{"formula": "Fe₃SiZr₂(101̄1) slab", "sg": "P6₃/mmc, No. 194", "xc": "ML-r2SCAN", "WF [eV]": 3.40}
{"formula": "Ca₂CuIr(211) slab", "sg": "Fm3̄m, No. 225", "xc": "ML-r2SCAN", "WF [eV]": 2.76}